Formula; Space group; System; Method; Remark; Result
Pr3Gd5O12; Ia-3d; -; ML-HSE06 hybrid DFT; 4f levels left out; predicted band gap 4.79 eV
non-crystalline Si₀.₅₄Sc₀.₂₄Al₀.₁₄La₀.₀₈O₁.₀₆N₀.₄₈; -; -; an ML model of a learned potential; -; mass per unit volume 3.34 g cm⁻³
LiTl(110)/Li₂S(110) stack; -; -; ML-r2SCAN+rVV10; this method failed a lab check; separation work 0.65 J/m2
amorphous La48Al41Si11 oxide; -; -; ML-HSE06 hybrid DFT; a learned potential made the glass; predicted band gap Eg including band-tail states 5.28 eV
gold containing dissolved bromine at 400 kelvin; -; -; ML-r2SCAN meta-GGA; -; ΔG_seg (bulk → GB) -0.63 eV
CsNa(NH₂)₂; P2₁/m; -; ML-r2SCAN+rVV10; -; effective mass of electrons 0.42 m₀
MgGeP₂(001)/AlGaN₂(100) [wurtzite (11-20)] interface; -; -; ML-r2SCAN+rVV10 with HSE06 band edges; -; VBM of the film relative to the substrate 1.58 eV
CuNi₂F₆; P4₂/mnm; -; ML-HSE06 hybrid DFT; -; predicted band gap 3.85 eV
(103) Sc₇Ti₄P₁₂ surface; I4/mmm; -; ML-r2SCAN meta-GGA; -; surface energy per unit area 1.15 J/m2
Fe₂CuS₄; Fd-3m; V_S× center, S-rich; ML-r2SCAN meta-GGA; -; defect formation enthalpy ΔHf 1.60 eV
SrMnWO₆; P312; -; ML-r2SCAN meta-GGA; without LO-TO splitting; highest optical phonon frequency at Γ 784 cm⁻¹
amorphous Co58B42; -; -; ML-r2SCAN meta-GGA; "a learned potential made the glass; the modulus is about 15% above a fully relaxed glass's"; E 226 GPa